Machine-learning estimates, not calculations

Q: What does ML-r2SCAN+rVV10 give for CaSnO3(001) with a Li(110) overlayer (remark: this method failed a lab check: a work of adhesion's change between two substrates)?
A: The work of separation is 3.1 J/m².

Q: What does ML-r2SCAN+rVV10 give for R-3 Mo3Te4(01-12) covered by P63/m Ti3Se4(10-10)?
A: The work of separation is 1.3 J/m².

Task: estimate the ML-r2SCAN+rVV10 result for P4mm BaTiO3(100) covered by P4/mbm V3B2(110) (remark: this method failed a lab check: work of separation).
Answer: work of separation 3.3 J/m²

Task: estimate the ML-r2SCAN+rVV10 result for Pm-3m PrCd(111) on Fm-3m SrF2(111) (remark: this method failed a lab check: work of separation).
Answer: work of separation 0.5 J/m²

Task: estimate the ML-r2SCAN+rVV10 result for Fm-3m CaO(100) covered by Fm-3m LaH2(110) (remark: this method failed a lab check: work of separation).
Answer: work of separation 0.7 J/m²

Q: What does ML-r2SCAN+rVV10 give for Ibam SiSe2(010) covered by Fm-3m Ac(100) (remark: this method failed a lab check: work of separation)?
A: The work of separation is 1.2 J/m².

Task: estimate the ML-r2SCAN+rVV10 result for R-3c InBO3(10-11) covered by I41md TaAs(001) (remark: this method failed a lab check: work of separation).
Answer: work of separation 2.2 J/m²

Q: What does ML-r2SCAN+rVV10 give for P63/mmc Lu(10-11) covered by P6/mmm YCu5(10-10)?
A: The work of separation is 3.1 J/m².

Task: estimate the ML-r2SCAN+rVV10 result for Ti-terminated Ti2SC(0001) with a Ga(010) overlayer (remark: this method has passed no lab check, and failed one on pairs that react).
Answer: work of separation 3.4 J/m²

Q: What does ML-r2SCAN+rVV10 give for R-3m Ti5Al2C3(0001) covered by Pm-3m RuAl(110)?
A: The work of separation is 5 J/m².

Q: What does ML-r2SCAN+rVV10 give for Pnma Ni2Si(001) on P63/mmc Ti2GaN(0001)?
A: The work of separation is 4.8 J/m².

Task: estimate the ML-r2SCAN+rVV10 result for P6322 BaAl2O4(10-10) covered by P63mc AlN(10-10).
Answer: work of separation 3.3 J/m²

Task: estimate the ML-r2SCAN+rVV10 result for CaTiO3(100) with a Be(0001) overlayer (remark: this method failed a lab check: a work of adhesion's change between two substrates).
Answer: work of separation 1.1 J/m²

Q: What does ML-r2SCAN+rVV10 give for P4/nmm ZrSiSe(001) covered by P63/mmc Lu(0001)?
A: The work of separation is 2.1 J/m².

Task: estimate the ML-r2SCAN+rVV10 result for I4/mmm SrO2(001) covered by Fm-3m Rh(100) (remark: this method failed a lab check: work of separation).
Answer: work of separation 2.4 J/m²

Task: estimate the ML-r2SCAN+rVV10 result for P6/mmm LaCu2(0001) on Fm-3m Rb2Se(111) (remark: this method failed a lab check: work of separation).
Answer: work of separation 0.5 J/m²

Task: estimate the ML-r2SCAN+rVV10 result for Pm-3m NdZn(100) covered by Pm-3m ScRh3(100).
Answer: work of separation 4.1 J/m²

Q: What does ML-r2SCAN+rVV10 give for R-3m KErTe2(0001) covered by P63/mmc Ti2InN(0001) (remark: this method failed a lab check: work of separation)?
A: The work of separation is 0.4 J/m².

Task: estimate the ML-r2SCAN+rVV10 result for I41md NbAs(001) covered by Pm-3m ErMg(111).
Answer: work of separation 3.4 J/m²

Q: What does ML-r2SCAN+rVV10 give for R-3m TlBiS2(10-14) covered by P63/mmc SrCuAs(10-10)?
A: The work of separation is 1.1 J/m².

Task: estimate the ML-r2SCAN+rVV10 result for P4/nmm CaHCl(001) covered by I-4m2 KGa3(112).
Answer: work of separation 0.3 J/m²

Q: What does ML-r2SCAN+rVV10 give for I4/mmm NbPd3(101) on P-3m1 Nd2O3(01-11) (remark: this method failed a lab check: work of separation)?
A: The work of separation is 2.2 J/m².

Task: estimate the ML-r2SCAN+rVV10 result for Fm-3m ZrB12(100) covered by Pm-3m TiIr3(110).
Answer: work of separation 5 J/m²

Q: What does ML-r2SCAN+rVV10 give for Cmc21 Cs2Se3(010) covered by P4/mmm Sr2Nb5O9(001) (remark: this method failed a lab check: work of separation)?
A: The work of separation is 0.8 J/m².

Q: What does ML-r2SCAN+rVV10 give for P6/mmm ScB2(0001) covered by Im-3m Ta(111)?
A: The work of separation is 5.6 J/m².

Task: estimate the ML-r2SCAN+rVV10 result for Be(0001) on MoSi-ended Mo3Si(001) (A15 structure) (remark: this method has passed no lab check, and failed one on pairs that react).
Answer: work of separation 3.3 J/m²

Task: estimate the ML-r2SCAN+rVV10 result for MoO2(010) with a Co(0001) overlayer (remark: this method has passed no lab check, and failed one on pairs that react).
Answer: work of separation 2 J/m²

Task: estimate the ML-r2SCAN+rVV10 result for P63/mmc Hf(10-10) covered by P-31m Ta2N(10-10).
Answer: work of separation 4.3 J/m²

Task: estimate the ML-r2SCAN+rVV10 result for P42/mnm MgSb2O6(001) on Pnma Cs2S(100).
Answer: work of separation 0.8 J/m²

Q: What does ML-r2SCAN+rVV10 give for R-3c LaAlO3(01-12) covered by Cmc21 Bi2GeO5(100)?
A: The work of separation is 1.9 J/m².

Q: What does ML-r2SCAN+rVV10 give for Fd-3m LaRh2(100) covered by Pm-3m LuMg(110)?
A: The work of separation is 3.3 J/m².

Task: estimate the ML-r2SCAN+rVV10 result for P212121 KAs(001) covered by P42/mnm IrO2(110) (remark: this method failed a lab check: work of separation).
Answer: work of separation 1.2 J/m²